Machine-learning estimates, not calculations

Compound	Space group	Case	Functional	Remark	Result
zircon, ZrSiO4	-	-2 state of vacancy-assisted Se on O sites (with V_O)	ML-r2SCAN	-	migration energy 4.2 eV
2H-WSe2	-	Ge at a W site next to a P_Se substitution	ML-estimated HSE06	shallow levels aren't counted	(0/-1) level measured from the valence band maximum 0.22 eV
theta-Al2O3	C2/m	single H interstitial with the Y_Al substitutional defect as its nearest neighbour	estimated HSE06	-	binding energy of the +1 complex 0.26 eV
hexagonal La2O3	-	N on O's site next to interstitial F	ML-HSE06	-	binding energy with the Fermi level at mid-gap 0 eV
wurtzite AlN	-	Re_Al-Zn_Al pair	ML-HSE06	shallow levels aren't counted	ε(0/-1) above the valence band maximum 3.85 eV
α-quartz SiO2	-	germanium on the silicon site paired with selenium at an oxygen site	ML-predicted HSE06	-	pair binding energy (Ge_Si(0) + Se_O(0) → Ge_Si–Se_O(0)) 0.53 eV
crystalline InGaZnO4, with Ga and Zn ordered in rows	-	nearest-neighbour pair of Fe substituting for Ga and interstitial K	ML-predicted HSE06	shallow levels aren't counted	ε(+2/+1) − E_V 0.04 eV
wurtzite GaN	P63mc	Sn on Ga's site next to Y on Ga's site	ML-HSE06	-	fixed-charge binding energy (q = +1) -0.03 eV
ZrO2	P42/nmc	vacancy-mediated Cu diffusion, tetragonal, on Zr's site, paired with a vacancy of Zr, charge -6	ML-estimated HSE06	-	rate-limiting migration barrier 2.55 eV
diamond	-	+3 state of interstitial As	estimated HSE06	-	hopping barrier for long-range diffusion 4.04 eV
2H-WS2	P6_3/mmc, hexagonal	vanadium at an interstitial site next to lithium at an interstitial site	ML-estimated HSE	shallow levels aren't counted	transition level above valence band (+3/+2) 0.22 eV
zinc-blende InP	-	S at a site normally held by P and the Li_In substitutional defect on neighbouring sites	surrogate HSE06	-	neutral complex dissociation energy 2 eV